Within ML-r2SCAN, Cu₄CaGe₂(011̄2) in R3̄m, #166 is found to have a work function Φ of 3.84 eV.